{"compound": "orthorhombic Ca1 Rh1 Si2", "space_group": "Fmm2", "method": "ML-r²SCAN", "DOS at EF [per eV per atom]": 0.37}
{"compound": "rhombohedral La9 Os6 Se1 Te2", "space_group": "R3̄m", "method": "ML-r²SCAN", "DOS at EF [per eV per atom]": 0.47}
{"compound": "VMn6Ge", "space_group": "P4/mmm", "method": "ML-r²SCAN", "DOS at EF [per eV per atom]": 0.62}
{"compound": "orthorhombic Co1 La5 Sn2", "space_group": "Pbam", "method": "ML-r²SCAN", "DOS at EF [per eV per atom]": 0.60}
{"compound": "tetragonal As3 Bi2 Ge1 Mn3 Ti11", "space_group": "P4/mmm", "method": "ML-r²SCAN", "DOS at EF [per eV per atom]": 0.53}
{"compound": "CoIr2Be", "space_group": "P4/mmm", "method": "ML-r²SCAN", "DOS at EF [per eV per atom]": 0.64}
{"compound": "tetragonal Mn1 Rh5", "space_group": "I4/mcm", "method": "ML-r²SCAN", "DOS at EF [per eV per atom]": 1.2}
{"compound": "orthorhombic Au2 Bi3 Rh3 Sb2", "space_group": "Cmmm", "method": "ML-r²SCAN", "DOS at EF [per eV per atom]": 0.45}
{"compound": "cubic C1 Zr1", "space_group": "Fm3̄m", "method": "ML-r²SCAN", "DOS at EF [per eV per atom]": 0.12}
{"compound": "monoclinic Cu16 Ir1 Ni12 Zn3", "space_group": "C2/m", "method": "ML-r²SCAN", "DOS at EF [per eV per atom]": 0.64}
{"compound": "Ti2Ge4Ru3Rh3", "space_group": "P63/mmc", "method": "ML-r²SCAN", "DOS at EF [per eV per atom]": 0.48}
{"compound": "tetragonal Au1 Pd1 Sr1 Zn1", "space_group": "P4/mmm", "method": "ML-r²SCAN", "DOS at EF [per eV per atom]": 0.39}